# Neural-network predictions for materials that may not exist (not first-principles results)

When Mg2CaSrGe2 (R3m) is calculated with ML-r²SCAN, the hole mass (in the ab plane) is 0.38 m_e.

When W3MoC4 (Fmm2) is calculated with ML-r²SCAN, the magnetisation is 0.012 T.

When Cu3AsS (P21/m) is calculated with ML-r²SCAN, the elastic constant (C33) is 117 GPa.

We ran ML-r²SCAN on Ni2Zn6VSc3Ge (P4/mmm) and found that its density is 6.41 g/cm³.

When Sn3AuPd4Sr2 (P-4m2) is calculated with ML-r²SCAN, the formation energy with spin-orbit coupling is -0.68 eV/atom.

We ran ML-r2SCAN+rVV10 on Y4TeSe3 (P63/mmc) (remark: probably metallic, and in good metals electrons carry most of the heat) and found that its minimum lattice thermal conductivity is 0.632 W/(m K).

When YNi6As4 (P-6m2) is calculated with ML-r²SCAN, the least unscreened plasma energy over polarisations is 2.92 eV.

When Au16Pt2In2Zn3Mn (P-3m1) is calculated with ML-r²SCAN, the largest atomic moment is 4.3 μB.

When C10H10AgCl6N4PS (P21212) is calculated with ML-r2SCAN + SOC, the valence spin splitting is 2.63 meV.

We ran ML-r²SCAN on Pt5Pd2Nb (I4/mmm) and found that its interband ε2 (1.5 eV) is 47.3.

When AlZn2Rh4Ca (P4/mmm) is calculated with ML-r²SCAN, the absorption of a small sphere in water (400 to 700 nm) is 19.0 μm²/μm³.

When CuPd12Ag3 (P4/mmm) is calculated with ML-r²SCAN, the states at Fermi level is 1.03 per eV per atom.

We ran ML-r²SCAN on In2Si2O5 (Fm-3m) and found that its reflectance below the gap is 0.113.

We ran ML-r2SCAN+U on Mo12MnSc11O48 (C2/m) and found that its net moment is 0.099 μB per atom.

When In2HgCu2S5 (C2) is calculated with ML-r2SCAN shifted to the HSE06 gap + SOC, the onset of direct absorption at 1 per μm is 0.76 eV.

We ran ML-r²SCAN on Ga4CuPdSr2 (Amm2) and found that its reflectance (dip in reflectance) is 43.7 %.